# ML estimates

formula	space group	theory	atomic volume [Å^3/atom]
tetragonal FGaSe	P$\bar{4}$2$_1$m	ML-rev-vdW-DF2	20
trigonal Cr$_7$Ni$_5$O$_{16}$	P$\bar{3}$1m	ML-r²SCAN+U	9.8
tetragonal CaIrRhSn$_2$	P4/nmm	ML-r2SCAN	21
monoclinic As$_5$O$_{20}$Sb$_3$	Cm	ML-r²SCAN+rVV10	14
orthorhombic Ca$_3$IrO$_5$	Pcca	ML-r2SCAN	13
rhombohedral C$_{12}$H$_{12}$CrO$_6$	R3	ML-r2SCAN	10.2
orthorhombic Ba$_2$Fe$_3$O$_6$	Imm2	ML-HSE06	14
orthorhombic As$_2$RbSr	Pnma	ML-r2SCAN	33
hexagonal Mg$_{14}$YZr	P$\bar{6}$m2	ML-r2SCAN	23
CaSc2O4	Pnma	ML-r²SCANh	12
triclinic Cs$_2$Eu$_4$Li$_2$O$_{13}$Ta$_2$	P1	ML-r2SCAN	15
cubic Fe$_4$Ir$_3$Ni$_2$	I$\bar{4}$3m	ML-r2SCAN	13